Surrogate-model predictions for materials that may not exist (not calculations)

| formula | space group | case | functional | remark | result |
|---|---|---|---|---|---|
| SrMn₂Cu₄IrPt₅ | Amm2 | - | ML-r²SCAN | - | unscreened plasma frequency 3.02 eV |
| face-centered cubic Au | - | dilute-limit Si incorporation | ML-r²SCAN | - | enthalpy of dissolution of the solute from its elemental form 0.98 eV |
| SrCu₂(PO₄)₂ | P1̄ | 300 K | ML-r2SCAN+U | - | isotopically pure lattice thermal conductivity 2.76 W m⁻¹ K⁻¹ |
| CuSb₃(112̄0) surface | R3̄m | - | ML-r2SCAN+rVV10 | - | work function 4.46 eV |
| AgLaO₂ | R3̄m | neutral vacancy on the O sublattice (VO), O-rich chemical potentials | ML-r²SCAN | - | ΔEf 4.40 eV |
| Cu₃Ga₂CrO₆ | R3 | 300 K | ML-r2SCAN+U | - | isotopically pure lattice thermal conductivity 18.3 W m⁻¹ K⁻¹ |
| K₃Sc₂NpS₆ | C2/m | - | ML-r²SCAN | - | estimated energy gap 0.81 eV |
| bilayer of Nb₂PtS₄ | - | - | ML-r2SCAN+rVV10 | this method failed a lab check | W_sep 0.388 J m-2 |
| CrGaSiNi₉ | P3̄1m | - | ML-r²SCAN | - | shear modulus G 99 GPa |
| fcc Cu | - | dilute-limit Mn incorporation | ML-r²SCAN | - | enthalpy of dissolution of the solute from its elemental form 0.16 eV |
| AlGaSb₂(110)–Pt₃Si interface | - | - | ML-r²SCAN | - | areal energy density of the interface -0.28 J m-2 |
| Bi₃As₅Se₁₂ | P1 | - | ML-r2SCAN+D4 | - | static dielectric constant 43.4 |
| In0.25Ga0.75As/GaAs0.3125P0.6875 on GaAs(001) | - | - | ML-HSE06+SOC | this method failed a lab check | ΔEv (In₀.₂₅Ga₀.₇₅As relative to GaAs₀.₃₁₂₅P₀.₆₈₇₅) 0.29 eV |
| ordered Mg₀.₅Zn₀.₅O | P3m1 | Cl substituting for O (ClO) | ML-HSE | further charges may be stable | (+/0) CTL above the VBM 3.49 eV |
| Y3IrO6 | R-3 | interstitial O | an ML model of the study of a defect (r2SCAN, against HSE06's band edges) | further charges may be stable | ΔEf of the defect at midgap under optimal growth conditions for its formation -0.37 eV |
| Ba₂SrLaSe₄ | P2/m | - | ML-r2SCAN+rVV10 | - | enthalpy of formation -2.33 eV/atom |